Surrogate-model predictions for real and hypothetical materials (not calculations)

1. Pb (001)/MgCO3 (10−14) (calcite type) interface: ML-r2SCAN+rVV10 (remark: this method failed a lab check) interface separation energy 0.3 J m⁻²